Surrogate-model predictions

α-quartz SiO2, As replacing a Si atom paired with a Na_Si substitution by ML-HSE06 => binding energy, neutral complex from neutral partners 4.51 eV
cubic Y2O3 (space group Ia-3), first-neighbour pair formed by Hf on the Y sublattice and Lu at a site normally held by Y by ML-predicted HSE06 => energy released by the reaction Hf_Y(+1) + Lu_Y(+1) → Hf_Y–Lu_Y(+2) -0.1 eV
cubic BAs (space group F-43m), Mg in place of one B atom next to a Sn_B substitution by estimated HSE06 => binding energy for E_F pinned at the valence band's top 0.29 eV
diamond cubic Si (space group Fd-3m), vanadium (V, which isn't a vacancy) on Si's site next to interstitial Fe by surrogate DFT-HSE06 => binding energy (> 0 is attractive) for neutral pair from neutral constituents 0.78 eV